ML estimates for known or invented materials.

| Formula | Space group | Case | Functional | Remark | Result |
|---|---|---|---|---|---|
| Ce<sub>3</sub>Pd<sub>2</sub>O<sub>8</sub> (112) surface | I4/mmm | - | an ML model of the study of adsorption in HSE06+D4 (starting from r2SCAN's structures) | - | adsorption energy of NH3 by HSE06+D4 -1.85 eV |
| HfZr<sub>3</sub>N (010) surface | Pmn2<sub>1</sub> | - | ML-DFT (r2SCAN) | - | surface energy 1.89 J/m2 |
| a-La<sub>19</sub>Ti<sub>9.9</sub>Al<sub>9.1</sub>O<sub>62</sub> | - | - | ML-r2SCAN+rVV10 | a learned potential made the glass | formation energy -3.56 eV/atom |
| NaSbO<sub>3</sub>/Pb<sub>0.5</sub>Ba<sub>0.5</sub>TiO<sub>3</sub> heterostructure, (001) orientation, at the in-plane lattice constant of SrTiO<sub>3</sub> | - | - | an ML model of a dielectric-dependent hybrid + spin-orbit coupling | this method failed a lab check | electron barrier from the first layer into the second 0.98 eV |
| MgBaTeS | R3m | - | ML-DFT (r2SCAN) | - | electron effective mass 0.45 m_e |
| 1L WSi<sub>2</sub>N<sub>4</sub>/HfSiS | - | - | ML-r2SCAN+rVV10 | - | unrelaxed work of separation 0.32 J/m² |
| iron-tungsten-phosphorus metallic glass (73 at.% Fe, 11 at.% W and 16 at.% P) | - | - | ML-DFT (r2SCAN) | a learned potential made the glass; the modulus is about 15% above a fully relaxed glass's | Young's modulus 156 GPa |
| Nb2TaIr | Cm | - | ML-DFT (r2SCAN) | - | formation energy -0.43 eV/atom |
| Cs<sub>2</sub>SnI<sub>2</sub>Br<sub>4</sub> | I4/mmm | - | ML-r2SCAN+rVV10 | - | formation energy -1.32 eV/atom |
| R-3m Sb<sub>2</sub>Te<sub>3</sub>(0001) covered by F-43m ZnTe(110) | - | - | ML-r2SCAN+rVV10 with HSE06 band edges | - | valence offset (film less substrate) -0.47 eV |
| Np8Al4C7S5 | P3m1 | - | ML-DFT (r2SCAN) | - | formation energy -0.97 eV/atom |
| ZnSiAsP | Cc | Al dopant on a Zn site (Al<sub>Zn</sub>) | ML-r2SCAN with HSE06 band edges | further charges may be stable | transition level above valence band (+1/0) 1.78 eV |
| Ta(110) in contact with W<sub>2</sub>C(101) | - | - | ML-r2SCAN+rVV10 | this method failed a lab check | work of separation 5.05 J/m² |
| LiNi<sub>3</sub> | Imm2 | - | ML-DFT (PBEsol) | - | shear modulus 70 GPa |
| β-Al<sub>0.25</sub>In<sub>0.25</sub>Ga<sub>1.5</sub>O<sub>3</sub>/β-Ga<sub>1.5</sub>In<sub>0.5</sub>O<sub>3</sub> heterostructure, (−201) orientation, at the in-plane lattice constant of β-Al<sub>0.75</sub>In<sub>0.25</sub>GaO<sub>3</sub> | - | - | an ML model of a dielectric-dependent hybrid + spin-orbit coupling | this method failed a lab check | electron barrier from the first layer into the second -0.26 eV |
| Nb<sub>3</sub>Pt<sub>2</sub>C<sub>2</sub>N<sub>3</sub> | Fm-3m | - | ML-r2SCAN, quasi-harmonic to first order | - | mean linear thermal expansion at 300 K by r2SCAN 8.4 10⁻⁶/K |
| BeTe(001) covered by VIr | - | - | ML-DFT (r2SCAN) | - | interface energy 1.50 J/m² |
| RbLuMnSe<sub>3</sub> (010) surface | Cmcm | from the bulk band edges | ML-r2SCAN+rVV10 | - | ionization potential 3.09 eV |
| C8H5F3OSe | P21/c | - | ML-r2SCAN+rVV10 | - | formation energy -0.40 eV/atom |
| P6<sub>3</sub>/mmc Hf(10-10) on P6<sub>3</sub>mc AlN(0001)A | - | - | ML-r2SCAN+rVV10 with HSE06 band edges | this method failed a lab check | electron barrier 2.69 eV |
| HgGeN<sub>2</sub> | Pna2<sub>1</sub> | - | ML-hybrid DFT (HSE06) | - | predicted band gap 1.13 eV |
| Pbcn Mo<sub>2</sub>C(010) on F-43m AlSb(110) | - | - | ML-r2SCAN+rVV10 with HSE06 band edges | this method failed a lab check | electron barrier 1.00 eV |
| LaPm<sub>3</sub>O<sub>4</sub>Te<sub>2</sub> | P4mm | temperature: 300 | ML-DFT (r2SCAN) | - | mean lattice thermal conductivity with one isotope of each element at 300 K by the Boltzmann equation in r2SCAN 5.8 W/(m K) |
| P42/mnm ZnF2(100) on P-1 Te3SeO8(001) | - | - | ML-r2SCAN+rVV10 | this method failed a lab check | work of separation 0.36 J/m² |
| ordered Ti<sub>2.5</sub>Hf<sub>0.5</sub>Ge | I4/mmm | - | ML-DFT (r2SCAN) | - | formation energy -0.43 eV/atom |
| Ga3ZrO6 | R-3 | - | ML-DFT (r2SCAN) | without LO-TO splitting | highest zone-center phonon 724 cm-1 |
| monolayer h-BN on NiSi2(110) | - | - | ML-r2SCAN+rVV10 with HSE06 band edges | this method failed a lab check | electron barrier 3.38 eV |
| a-SiO<sub>2</sub>/TiO_x/a-HfO<sub>2</sub> (10.9×10¹⁴ Ti atoms/cm² in the interlayer) | - | - | ML-DFT (r2SCAN) | a learned potential made the glass; this method failed a lab check; the HfO2 is largely crystalline | threshold shift -0.090 V |
| Sr<sub>2</sub>P<sub>2</sub>S<sub>6</sub> | P2<sub>1</sub>/c | Br dopant on a S site (Br<sub>S</sub>) | ML-r2SCAN with HSE06 band edges | further charges may be stable | transition level above valence band (0/-1) 2.33 eV |
| NbMnGe | P-62m | - | ML-DFT (r2SCAN) | - | formation energy -0.40 eV/atom |
| H-terminated diamond(001) covered by Pd | - | - | ML-DFT (r2SCAN) | - | interface energy 1.70 J/m² |
| Sr3InGa3O9 | P1 | - | ML-G0W0 with spin-orbit coupling | - | predicted band gap 5.03 eV |